- Sc₄Ga₂Zn (#11): ML-r2SCAN σ_abs/V for a small spherical nanoparticle in water at λ = 400–700 nm 17.7 μm²/μm³